Output of a DFT surrogate for materials that may not exist

Compound & Space group & Case & Method & Remark & Result \\
\hline
Ga dissolved in Co at 850 K & - & - & ML-r²SCAN & - & free energy of solute segregation to grain boundaries -0.20 eV \\
HfCu₂TeSe₂ & No. 12 & - & ML-r²SCAN & - & effective mass of holes 0.45 m_0 \\
C16H12N2O4AsS & P-1 & - & ML-r²SCAN+rVV10 & - & effective mass of holes 8.9 m_0 \\
Hf3Ti14Te24Se4 & I-42d & - & ML-r²SCAN+rVV10 & - & ωp 0.92 eV \\
Rh₃Cu₃Se₈ & No. 166 & - & ML-HSE & - & estimated band gap Eg 0.00 eV \\
4H-SiC with an amorphous MgN₀.₂₆O₀.₆₁ overlayer & - & - & ML-r²SCAN with hybrid band edges & a learned potential made the glass; this method failed a lab check & CBM of Mg₁O₀.₆₁N₀.₂₆ relative to 4H-SiC -1.13 eV \\
Ca₆SeS₅ & No. 12 & - & ML-r²SCAN & - & optical permittivity ε_opt 4.65 \\
Y3Au2Ga9 & Immm & - & ML-r²SCAN & - & bulk modulus 90 GPa \\
CaSb₄O₁₁ & No. 182 & neutral Vac_O center, oxygen chemical potential at its upper limit & ML-r²SCAN & - & formation energy 3.37 eV \\
K8Sb2Te & Immm & temperature: 300 & ML-r²SCAN & - & lattice contribution to the thermal conductivity at room temperature (directional average, single isotope per element, r2SCAN + BTE) 0.51 W/(m·K) \\
W(110) on SrMoO4(001) (scheelite structure) & - & - & ML-r²SCAN+rVV10 & this method failed a lab check & ideal work of separation 1.58 J/m^2 \\
WGa₄Mg₃Ag₈F₂₈ & No. 1 & - & ML-r²SCAN & - & E_f -2.40 eV atom⁻¹ \\
MoNbInO₇ & No. 11 & Oᵢ center & ML-r²SCAN with HSE06 band edges & further charges may be stable & trap level Et − Ev (0/-) 2.40 eV \\
HgNa₂Se₂ & No. 139 & - & ML-r²SCAN & - & estimated band gap Eg 1.61 eV \\
Mn2Se3S3 & Pm & - & ML-r²SCAN+rVV10 & - & E_f -0.52 eV atom⁻¹ \\
Ag2InGaTe2Se2 & C2 & interstitial H & an ML model of the study of a defect (r²SCAN+rVV10, against HSE06's band edges) & further charges may be stable & defect formation energy E_f (EF at midgap, most favorable chemical potentials) 1.46 eV \\
InP₀.₃₇₅As₀.₆₂₅/Al₀.₈₇₅Ga₀.₁₂₅As₀.₀₆₂₅Sb₀.₉₃₇₅ heterojunction (substrate: Zn₀.₂₅Cd₀.₇₅Se(001)) & - & - & ML-HSE06 + SOC & this method failed a lab check & CBM of Al₀.₈₇₅Ga₀.₁₂₅As₀.₀₆₂₅Sb₀.₉₃₇₅ relative to InAs₀.₆₂₅P₀.₃₇₅ 1.04 eV \\
BeInAlSiN4 & Pc & - & ML-HSE & - & estimated band gap Eg 4.37 eV \\
melt-quenched amorphous Zr–Ge–O (18.7 at.% Zr, 14.7 at.% Ge and 66.7 at.% O) & - & - & ML-r²SCAN+rVV10 & a learned potential made the glass & Young's modulus (Y) 103 GPa \\
amorphous B49Hf40La11 oxide & - & - & ML-r²SCAN+rVV10 & a learned potential made the glass & Young's modulus (Y) 91 GPa \\
AgCuBa₂Ge₂ & No. 187 & - & ML-r²SCAN & - & bulk modulus 49.0 GPa \\
Bi₂S₃O₁₂ & No. 14 & - & ML-r²SCAN & - & rigidity modulus 24.5 GPa \\
BiCa₃Sb & No. 127 & - & ML-r²SCAN+rVV10 & - & bulk modulus 37.6 GPa \\
GaFe₂RbF₆ & No. 148 & - & ML-r²SCAN & - & effective mass of holes 28.4 m_0 \\
La3MnSi5 & P-62m & neutral Mn vacancy, Mn-rich & ML-r²SCAN & - & formation energy 0.50 eV \\
tetragonal GeO₂ (100)/Ba₂ZrO₄ (001) heterojunction & - & - & ML-r²SCAN+rVV10 with HSE06 band edges & - & VBM of GeO₂ relative to Ba₂ZrO₄ -3.17 eV \\
EuGd2SiO6 & P212121 & - & ML-r²SCAN & - & E_f -3.49 eV atom⁻¹ \\
Sb₂Ge₃Se₆ & No. 160 & - & ML-r²SCAN+D4 & - & E_f -0.19 eV atom⁻¹ \\
melt-quenched amorphous Te–Zn–B–O (22 at.% Te, 14.6 at.% Zn, 1.9 at.% B and 61.5 at.% O) & - & - & ML-r²SCAN+rVV10 & a learned potential made the glass & Young's modulus (Y) 50.0 GPa \\
BaB2Mo2P5O22 & P-43n & - & ML-r²SCAN+U and HSE06 & - & static k value 7.5 \\
KPO3NH3 & P21/c & - & ML-r²SCAN & without LO-TO splitting & highest Γ-point phonon frequency 3294 1/cm \\
In(101) on PdCoO2(01−12) (delafossite structure) & - & - & ML-r²SCAN+rVV10 & this method failed a lab check & ideal work of separation 1.65 J/m^2 \\